Estimates only: a machine-learned model predicted what each named method would give, and no value below is a calculation or measurement. Some random noise has been added.

Entry for an interstitial Fe atom sitting between the amorphous Ti0.8B0.2O1.63N0.18 film and the SiGe(001) surface (remark: an idealized interface; a learned potential made the glass): ML-r2SCAN segregation energy per dopant atom = about 0.1 eV.
Modelling Bi on the Ge sublattice paired with substitutional Be on the Ge site at nearest-neighbour distance in Ge with ML-HSE06, one finds that the binding energy (separated minus paired, all defects neutral) is about 1.4 eV.
[ML-HSE06] The association energy (energy released on pairing, with all species neutral) for a defect pair in wurtzite GaN with Al at an interstitial site next to Mg on the Ga sublattice is about 3.9 eV.
We consider an overlayer of Nb(110) on N-ended Ta2N(-12-11) (ε-Fe2N structure) with N at an areal density of 7.8 nm^-2 at the buried interface (remark: this method has passed no lab check, and failed one on pairs that react), for which the ML-r2SCAN+rVV10 interfacial work of separation (both surfaces relaxed, impurity retained by the one that binds it more strongly) is about 3.35 J/m².
Method: ML-r2SCAN+rVV10; property: relaxed separation work (lower of the values for leaving the impurity on the film or on the substrate); structure: Sn(100) bonded to β-silicon nitride-type Si3N4(0001) with 5.3 atoms of C per square nanometre in between (remark: this method failed its lab check); value: 0.8 J/m2.
For a system consisting of a substitutional Sn atom sitting between the V3Pd (relaxed from COD 1523039) film and the Ge(110) surface (remark: an idealized interface), the ML-r2SCAN dopant segregation energy (best interface site relative to the semiconductor interior, negative if the interface is preferred) is -0.4 eV.
The ML-r2SCAN prediction for the best-site segregation energy of a substitutional S atom where NiSi meets Ge(111) (remark: an idealized interface) is -2.3 eV.
At the ML-HSE06 level, the pairwise binding energy for Mo at an interstitial site adjacent to Te on the As sublattice in zinc-blende AlAs (remark: all defects neutral) is 0.1 eV.
Applied to an interstitial Fe atom at the boundary between Ge(001) and a film of Au (remark: an idealized interface), ML-r2SCAN gives the segregation energy per dopant atom as -1.4 eV.
With exchange and correlation described by ML-HSE06, the pair binding energy for the 1NN complex of the Se_Ge substitutional defect with substitutional Y in Ge (remark: all defects neutral) is 2.09 eV.
